| Compound | Space group | Theory | Incompressibility [GPa] |
|---|---|---|---|
| Cd₂Mn₃Ge | No. 194 | ML-r2SCAN | 70 |